Approximate values: calculated results with some random noise added.

At the approximate HSE level, the metastable ε(1-/2-) − E_v for interstitial H next to interstitial H in 4H-SiC (P63mc) is 1.33 eV.
Entry for S on N's site next to interstitial H in BN (F-43m) (remark: S_N–H_i(+2) is lower with its parts further apart): approximate r²SCAN metastable ε(2+/1+) − E_v = about 2.33 eV.
Approximate HSE metastable acceptor ionization energy (0/1-) for the vacancy-hydrogen pair (Vac_La–H_i) in rhombohedral LaAlO3 (R-3c, no. 167) (remark: the host may rearrange around v_La–H_i(0)): 0.43 eV.
This section concerns a vacancy of O next to a vacancy of Zr in ZrSiO4 (I41/amd) (remark: v_O–v_Zr(-4) may not be converged), whose metastable ε(3-/4-) − E_v in approximate r²SCAN is 3.5 eV.
Result for the beryllium-carbon pair (Be_Ga–C_O) in β-Ga2O3, approximate r²SCAN level, metastable ε(3+/2+) − E_v: 2.5 eV.
The metastable ε(2+/1+) − E_v for the lanthanum-silicon pair (La_Hf–Si_Hf) in m-HfO2 (remark: the host may rearrange around La_Hf–Si_Hf(+2)), according to approximate PBE0, is about 0.07 eV.
Result for the oxygen-oxygen pair (O_i–O_i) in polar orthorhombic HfO2 (Pca21, no. 29), approximate r²SCAN level, metastable acceptor ionization energy (0/1-): 1.61 eV.
In this work, the metastable ε(3+/2+) − E_v for F on O's site next to S on O's site in beta-Ga2O3 (C2/m) at the approximate HSE level is about 1.84 eV.
When the vacancy-hydrogen pair (Vac_Ge–H_i) in quartz-type GeO2 (remark: v_Ge–H_i can rearrange into a lower defect) is treated with approximate r²SCAN, the metastable ε(1-/2-) − E_v is 3.49 eV.
Applied to the hafnium-hafnium pair (Hf_La–Hf_La) in hexagonal La2O3, approximate HSE gives the metastable ε(2+/1+) − E_v as 4.5 eV.
Property: metastable ε(1+/0) − E_v; system: the fluorine-magnesium pair (F_O–Mg_Hf) in o-HfO2 (Pca21, no. 29) (remark: the host may rearrange around F_O–Mg_Hf(+1)); approximate HSE value: 1.29 eV.
